Read every value below as a machine-learned estimate of what the stated method would give, not as a calculation or measurement. Some random noise has been added.

[estimated r2SCAN+rVV10] The relaxed film-substrate work of separation for Hf-ended orthorhombic perovskite-type SrHfO3(010) covered first with C at an areal density of 5.5 nm^-2 and then with TiAl(101) (remark: this method failed a lab check: a work of adhesion's change between two substrates) is 1.3 J/m².
For the work of adhesion (energy per area to part the interface into relaxed surfaces, leaving the impurity where the energy is lower) of NiSi2(110) (fluorite structure) coated with Be(0001), with Al at a dose of 6.1e14 cm^-2 at the boundary (remark: this method has passed no lab check, and failed one on pairs that react), estimated r2SCAN+rVV10 yields 2.2 J/m2.
At the estimated r2SCAN+rVV10 level, the relaxed work of separation (cost per unit area of detaching the film, with the impurity on the more favourable face) for rock salt-type NaCl(110) covered first with 9.1 atoms of B per square nanometre and then with Mo(110) (remark: this method failed a lab check: a work of adhesion's change between two substrates) is 0.5 J/m².
Estimated r2SCAN predicts the interfacial work of separation for an interface holding N at 0.36 monolayer coverage between Ta(110) and baddeleyite-type HfO2(-111) (remark: not checked against measurements) to be about 1.2 J/m².
The predicted work of separation (relaxed, with the impurity staying on whichever surface gives the lower energy) for the Ca(001)-on-aluminium diboride-type ScB2(10-11) interface carrying F at an areal density of 9.6 nm^-2 (remark: not checked against measurements), using estimated r2SCAN, is 1.4 J/m2.
For W(110) on AlF3(01-12) (rhombohedral trifluoride structure) with 2.8e14 N atoms per square centimetre trapped beneath the film (remark: not checked against measurements), the relaxed film-substrate work of separation expected from estimated r2SCAN is 0.58 J/m2.
The relaxed adhesion energy (work per area to split the interface, minimized over which surface keeps the impurity) for rhenium diboride-type ReB2(11-20) coated with Ag(111), with Si at a dose of 8.0e14 cm^-2 at the boundary (remark: not checked against measurements), according to estimated r2SCAN, is 1.4 J/m2.
The entry for Rh(111) on Sr-ended SrHfO3(101) (orthorhombic perovskite structure) with Cl at 7.5 atoms per nm² between them (remark: this method failed a lab check: a work of adhesion's change between two substrates) records the estimated r2SCAN+rVV10 film-substrate work of separation (including relaxation, with the impurity remaining on the surface where it is more stable) as about 0.97 J/m².
System: the Pd(111)/ZnO(10-10) (wurtzite structure) boundary decorated with N at a coverage of 0.73 ML (remark: this method failed a lab check: a work of adhesion's change between two substrates); functional: estimated r2SCAN+rVV10; relaxed work of separation (impurity left on the energetically preferred surface): 0.4 J/m2.
The work of separation obtained with estimated r2SCAN for the Sn(100)/Mo-ended CuAl2-type Mo2B(001) junction incorporating Mn at 3/4 monolayer coverage (remark: not checked against measurements) is 2.82 J/m².
When a film of Rh(111) on monoclinic tungsten trioxide-type WO3(010) with an amount of H equivalent to 1/2 ML at the interface (remark: not checked against measurements) is treated with estimated r2SCAN, the work of separation is 0.5 J/m².
Estimated r2SCAN+rVV10 | Pd(111) deposited over 0.20 ML of Cr on baddeleyite-type HfO2(111) (remark: this method failed a lab check: a work of adhesion's change between two substrates) | relaxed work of separation (cost per unit area of detaching the film, with the impurity on the more favourable face) | 1.4 J/m²
For Sr(111) bonded to Al-ended 211 MAX-type Ti2AlC(0001) with 1.3e15 atoms/cm² of H in between (remark: this method has passed no lab check, and failed one on pairs that react), the estimated r2SCAN+rVV10 work of separation (relaxed separated slabs minus the joined interface, per unit area, with the impurity on its preferred side) is 0.7 J/m².
